Crystal, Symmetry, System, Method, Remark, Result
KEuS2, R-3m, "Eu–K exchange defect, charge: 0", ML-r2SCAN+rVV10, -, defect formation energy E_form of a closely spaced antisite pair 0.7 eV
Bi4SnS7, Cm, -, ML-r2SCAN+rVV10, -, effective mass (holes) 0.7 m_0
glassy Bi0.11Te0.27Se0.62, -, -, ML-r2SCAN with HSE06's shift, a learned potential made the glass; this method failed a lab check, estimated Tauc gap 0.9 eV
OsS2(110) surface, Pa-3, -, ML-r2SCAN+rVV10, -, γ_surf 2.1 J/m^2
CuHgF6·4H2O(111) surface, P2_1/c, from the bulk band edges, ML-hybrid DFT (HSE06), -, IP 8.4 eV
glassy Ga0.15Ge0.27Si0.08Se0.41S0.09, -, -, an ML model of a learned potential, -, mass density 4.3 g/cc
BaGaAlS4, P4/nbm, interstitial S, ML-hybrid DFT (HSE06), further charges may be stable, (0/−) defect level above the top of the valence band 2.8 eV
glassy Ge0.11As0.24Se0.65, -, -, ML-r2SCAN+D3, a learned potential made the glass, E_form -0.1 eV/atom
film of trigonal ZrTe2 (0001) on orthorhombic LaYO3 (100), -, -, ML-r2SCAN+rVV10 with HSE06 band edges, this method failed a lab check, n-type Schottky barrier height 4.6 eV
Rb2NaAmI6, Fm-3m, -, ML-r2SCAN+rVV10, -, CBM effective mass 4 m_0
"film of α-Ta (110) on MoSi2-type OsAl2 (110), lattice match 3", -, -, ML-r2SCAN+rVV10 with HSE06 band edges, this method failed a lab check, n-type Schottky barrier height 0.7 eV
AcAlS3, P-3, "neutral vacant S site, at the S-rich extreme", ML-HSE06+D3, -, formation enthalpy 3.7 eV
CaScS(BS3), Pnma, "Ca migration by the interstitial mechanism, charge: 2, path: the easiest", ML-HSE06 on a learned potential's paths, -, E_m 0.6 eV
ZnAlGeSb3, Cm, -, ML-r2SCAN+rVV10, -, shear modulus G 31 GPa
NaCo2O4, R-3m, -, ML-DFT (r2SCAN), -, bulk modulus 105 GPa
GdSi2 on β-Ga2O3(100), -, -, ML-DFT (r2SCAN), -, interfacial energy γ -2.8 J/m^2